crystal; functional; remark; change in threshold voltage [V]
amorphous SiO2/HfO2 with a mixed-oxide dipole layer (75% Ge, 25% Ga); ML-r²SCAN; "a learned potential made the glass; this method failed a lab check; the HfO2 is largely crystalline"; -0.006
a-SiO2/(Gd,Sc)O_x/a-HfO2 (interlayer with Gd:Sc = 50:50 and 3.6×10¹⁴ cations cm⁻²); ML-r²SCAN; "a learned potential made the glass; this method failed a lab check; the HfO2 is largely crystalline"; -0.297